Machine-learning estimates, not calculations

Task: estimate the surrogate HSE06 result for substitutional Al on the N site directly beside a single Ba atom replacing Al in wurtzite AlN.
Answer: binding energy of the neutral pair 3.73 eV

Task: estimate the surrogate HSE06 result for the Be-on-Si substitution immediately neighbouring Na on the Si sublattice in α-quartz SiO2 in P3221.
Answer: charge-neutral pair binding energy 3.4 eV

Task: estimate the ML-HSE06 result for the 1NN complex of the Be_C substitutional defect with a single Bi atom replacing C in diamond.
Answer: binding energy (positive if they attract) (Be_C(-1) + Bi_C(+1) → Be_C–Bi_C(0)) 3.96 eV

Task: estimate the estimated HSE06 result for interstitial Cl next to interstitial Cl in cuprite Cu2O.
Answer: binding energy for Cl_i(0) + Cl_i(0) → Cl_i–Cl_i(0) 1.49 eV

Task: estimate the ML-HSE06 result for the 1NN complex of one F atom in an interstitial position with P on the Zr sublattice in m-ZrO2 (remark: shallow levels aren't counted).
Answer: E(+1/0) − E_VBM 1.04 eV

Task: estimate the ML-estimated HSE06 result for a nearest-neighbor pair of a Ni atom at an interstitial site and an Y atom occupying a La site in hexagonal La2O3 (remark: shallow levels aren't counted).
Answer: thermodynamic -1/-2 level above the valence band 5.05 eV

Task: estimate the ML-HSE06 result for the F_Si-N_i complex in 4H-SiC (remark: shallow levels aren't counted).
Answer: energy of the +2/+1 transition above the valence band top 0.58 eV

Q: What does surrogate HSE06 give for the Si_Hf-Mn_i pair in HfO2 in Pca21?
A: The binding energy (attraction positive) for Si_Hf(0) + Mn_i(+3) → Si_Hf–Mn_i(+3) is 1.72 eV.

Task: estimate the ML-HSE06 result for the +3 state of Bi interstitial in rutile SnO2.
Answer: long-range migration barrier 1.53 eV

Task: estimate the ML-predicted HSE06 result for a single Al atom replacing Si as a nearest neighbour of a single Re atom replacing Hf in zircon-type HfSiO4.
Answer: association energy for Al_Si(-1) + Re_Hf(-2) → Al_Si–Re_Hf(-3) -0.52 eV

Task: estimate the ML-predicted HSE06 result for the Fe_Ge-Fe_i complex in zinc-blende SiGe in F-43m (an ordered alloy).
Answer: neutral complex dissociation energy 0.46 eV

Task: estimate the surrogate HSE06 result for a nearest-neighbor pair of a Sb atom occupying a B site and Mo replacing a B atom in bulk hexagonal BN (remark: shallow levels aren't counted).
Answer: ε(-1/-2) − E_V 5.22 eV

Q: What does ML-estimated HSE06 give for F on the O sublattice and the Cu_Al substitutional defect side by side in θ-Al2O3?
A: The E_B (neutral) is 6.03 eV.

Q: What does estimated HSE06 give for Br_int [+1] in LiTaO3 (rhombohedral)?
A: The long-range migration barrier is 1.21 eV.

Task: estimate the surrogate r2SCAN result for diffusing Mn interstitials in charge state +1 in wurtzite GaN.
Answer: migration enthalpy 1.16 eV

Task: estimate the surrogate HSE06 result for the 1NN complex of Ca on the In sublattice with Sn at a site normally held by In in CuAu-type InGaAs2 (an ordered alloy).
Answer: binding energy for all-neutral constituents 0.88 eV

Task: estimate the ML-estimated HSE06 result for a single C atom replacing O as a nearest neighbour of an interstitial Cr atom in litharge-type SnO (remark: shallow levels aren't counted).
Answer: energy of the +2/+1 transition above the valence band top 0.57 eV

Q: What does ML-HSE06 give for As on Hf's site next to Fe on Zr's site in HfZrO4 in Pc (an ordered alloy)?
A: The charge-conserving binding energy for As_Hf(+1) + Fe_Zr(+1) → As_Hf–Fe_Zr(+2) is 0.08 eV.

Task: estimate the estimated HSE06 result for a Fe_In substitution next to a La_In substitution in bixbyite In2O3 in Ia-3 (remark: shallow levels aren't counted).
Answer: transition level below conduction band (0/-1) 0.1 eV

Q: What does estimated HSE06 give for the Ta_Zn-Mn_i complex in InGaZnO4 in P2/m (an ordered alloy) (remark: shallow levels aren't counted)?
A: The location of ε(+6/+5) above the valence band edge is 0.49 eV.

Q: What does surrogate HSE06 give for La on Ge's site next to interstitial Cu in diamond-cubic Ge in Fd-3m?
A: The neutral complex dissociation energy is 1.11 eV.

Q: What does ML-predicted HSE06 give for As on O's site next to Cu on Zn's site in zincite (ZnO)?
A: The binding energy with the Fermi level at mid-gap is 0.94 eV.

Q: What does estimated HSE06 give for the nearest-neighbour pair of the Fe_i defect and a single Ga atom replacing Al in rhombohedral LaAlO3 in R-3c?
A: The charge-conserving binding energy for Ga_Al(0) + Fe_i(+2) → Ga_Al–Fe_i(+2) is 0.15 eV.

Task: estimate the ML-estimated r2SCAN result for the interstitial Fe atom in charge state 0 in ZnTe (zinc-blende).
Answer: migration barrier 0.52 eV

Q: What does ML-estimated r2SCAN give for mobile interstitial Br in the +3 charge state in Ga2O3 in C2/m (β-phase)?
A: The activation energy for migration is 0.88 eV.

Q: What does estimated r2SCAN give for the +1 state of As atom at an interstitial site in bixbyite Sc2O3?
A: The migration barrier is 1.17 eV.

Task: estimate the ML-HSE06 result for a Re atom occupying an In site next to Ti substituting for In in zinc-blende InP (remark: shallow levels aren't counted).
Answer: ε(+3/+2) − E_V 0.28 eV

Task: estimate the ML-predicted r2SCAN result for substitutional Cr on the N sublattice diffusing with a N vacancy in TaN (WC-type).
Answer: migration enthalpy 4.83 eV

Task: estimate the ML-HSE06 result for one Sn atom in place of a host Zn atom next to Mg on the Zn sublattice in sphalerite ZnSe (remark: shallow levels aren't counted).
Answer: ε(+2/0) referenced to the valence band edge 1.59 eV

Q: What does surrogate HSE06 give for a complex of a Ga_As substitution and a Na interstitial in zinc-blende AlAs (remark: shallow levels aren't counted)?
A: The position of the +1/0 level above the VBM is 0.44 eV.

Task: estimate the estimated HSE06 result for one O atom in place of a host As atom and W occupying one B site on neighbouring sites in cubic BAs in F-43m.
Answer: binding energy of the complex formed via O_As(0) + W_B(+2) → O_As–W_B(+2) 2.1 eV

Q: What does estimated r2SCAN give for La migration by the vacancy mechanism in Au in Fm-3m (fcc, on Au's site, paired with a vacancy of Au)?
A: The migration enthalpy is 1.63 eV.